Machine-learning estimates, not calculations

| crystal | method | remark | work of separation [J/m^2] |
|---|---|---|---|
| ThO2(111) (Fm-3m)/SnSe(100) (Pnma) | estimated r2SCAN+rVV10 | - | 0.46 |
| Fd-3m Fe3O4(100) on Pbcn FeAl3Si2(001) | estimated r2SCAN+rVV10 | - | 2.43 |
| Pd2Si(0001) (P-62m)/KLaO2(0001) (R-3m) | estimated r2SCAN+rVV10 | this method failed a lab check: work of separation | 0.53 |
| PtTe2(0001) (P-3m1)/W(100) (Pm-3n) | estimated r2SCAN+rVV10 | - | 2.53 |
| AlTi4N3(0001) (P63/mmc)/Zn2V2O7(021) (C2/m) | estimated r2SCAN+rVV10 | this method failed a lab check: work of separation | 4.16 |
| Th(100) (Fm-3m)/Ta2N(11-2-1) (P-31m) | estimated r2SCAN+rVV10 | - | 2.97 |
| ScGe2(001) (Cmcm)/Ta2C(01-11) (P-3m1) | estimated r2SCAN+rVV10 | - | 2.74 |
| Fe(110)/ZrO2(−111) (baddeleyite type) | estimated r2SCAN+rVV10 | this method failed a lab check: a work of adhesion's change between two substrates | 1.71 |
| BeSiN2(010) (Pna21)/TiO2(110) (P42/mnm) | estimated r2SCAN+rVV10 | - | 1.08 |
| Y5Si3(0001) (P63/mcm)/TiGe2(001) (Fddd) | estimated r2SCAN+rVV10 | - | 2.28 |
| Hf(10-10) (P63/mmc)/Si3N4(11-20) (P63/m) | estimated r2SCAN+rVV10 | this method failed a lab check: work of separation | 3.81 |
| V(100) (Im-3m)/Cd(0001) (P63/mmc) | estimated r2SCAN+rVV10 | - | 2.31 |
| TiAl(110) (P4/mmm)/Cu2CdSnS4(001) (I-42m) | estimated r2SCAN+rVV10 | this method failed a lab check: work of separation | 2 |
| Ti3O(10-10) (P-31c)/MgAu(110) (Pm-3m) | estimated r2SCAN+rVV10 | - | 2.51 |
| P21 Te2O5(10-1) on F-43m AgI(111)B | estimated r2SCAN+rVV10 | - | 0.3 |
| Pd4S(100) (P-421c)/In(101) (I4/mmm) | estimated r2SCAN+rVV10 | - | 2.94 |
| CoCr2O4(110) (Fd-3m)/Mg2Sn(110) (Fm-3m) | estimated r2SCAN+rVV10 | - | 1.74 |
| LiPd(0001) (P-6m2)/Ag(110) (Fm-3m) | estimated r2SCAN+rVV10 | - | 2.13 |
| W(110)/zircon-type HfSiO4(101) | estimated r2SCAN+rVV10 | this method failed a lab check: a work of adhesion's change between two substrates | 1.67 |
| HfN(100) (Fm-3m)/Nb3Sn(110) (Pm-3n) | estimated r2SCAN+rVV10 | - | 3.05 |
| ZrTe2(0001) (P-3m1)/NiTe2(0001) (P-3m1) | estimated r2SCAN+rVV10 | - | 0.44 |
| PaIr3(100) (Pm-3m)/BaS(100) (Fm-3m) | estimated r2SCAN+rVV10 | this method failed a lab check: work of separation | 1.39 |
| Au(111)/MnP-type IrSi(011) | estimated r2SCAN+rVV10 | this method has passed no lab check, and failed one on pairs that react | 2.36 |
| Sn(110) (I41/amd)/CaAgP(10-10) (P-62m) | estimated r2SCAN+rVV10 | this method failed a lab check: work of separation | 1.46 |